# Properties predicted by machine learning for known or invented materials (not calculations)

We ran ML-r2SCAN+U on Lu3O3(OH)Se [P3m1] and found that its m_h* is 1.15 m_e. When ordered BaS0.5Se0.5 [Pmmn] is calculated with ML-r2SCAN+rVV10, the m_h* is 0.89 m_e.